Estimates for ideal, clean interfaces

Formula & Method & Remark & Work of separation [J m-2] \\
\hline
hexagonal AuSn(10-11)/cubic NiMnSb(110) junction & ML-predicted r2SCAN+rVV10 & - & 1.7 \\
cubic YbHg(100)/tetragonal CuAlS$_2$(101) junction & ML-predicted r2SCAN+rVV10 & this method failed a lab check: work of separation & 1.8 \\
rhombohedral TlBiTe$_2$(0001)/trigonal BaMg$_2$P$_2$(0001) junction & ML-predicted r2SCAN+rVV10 & - & 0.5 \\
cubic GeTe(100)/triclinic Nb$_2$Se$_9$(010) junction & ML-predicted r2SCAN+rVV10 & - & 0.6 \\
orthorhombic Ta$_3$N$_5$(001)/α-BaCu$_2$S$_2$(100) junction & ML-predicted r2SCAN+rVV10 & - & 2.1 \\
D022 NbGa$_3$(001)/trigonal Ta$_2$C(0001) junction & ML-predicted r2SCAN+rVV10 & - & 4.8 \\
In(101)/rutile-structured GeO$_2$(110) & ML-predicted r2SCAN+rVV10 & this method failed a lab check: a work of adhesion's change between two substrates & 0.9 \\
tetragonal FeNi(101)/bcc Na(100) junction & ML-predicted r2SCAN+rVV10 & - & 1.3 \\
fcc Au(110)/palmierite-type Sr$_3$V$_2$O$_8$(01-15) junction & ML-predicted r2SCAN+rVV10 & this method failed a lab check: work of separation & 0.8 \\
tetragonal SrMoO$_4$(001)/Ruddlesden-Popper Ca$_3$Ti$_2$O$_7$(100) junction & ML-predicted r2SCAN+rVV10 & - & 1.1 \\
monoclinic Sr$_2$Ru$_3$O$_{10}$(10-1)/tetragonal NdOBr(001) junction & ML-predicted r2SCAN+rVV10 & this method failed a lab check: work of separation & 0.7 \\
fluorite-type NiSi$_2$(111)/hexagonal K$_3$P(0001) junction & ML-predicted r2SCAN+rVV10 & this method failed a lab check: work of separation & 0.7 \\
I41/amd YSi2(101) on Pm-3m TiRe(111) & ML-predicted r2SCAN+rVV10 & - & 5 \\
hexagonal MnBi(10-10)/MoSi2-type TaNi$_2$(112) junction & ML-predicted r2SCAN+rVV10 & - & 2.5 \\
δ-Ni$_2$Si(001)/cubic LaSn$_3$(100) junction & ML-predicted r2SCAN+rVV10 & - & 2.6 \\
tetragonal Ta$_2$Si(101)/rock-salt HoN(100) junction & ML-predicted r2SCAN+rVV10 & this method failed a lab check: work of separation & 2.6 \\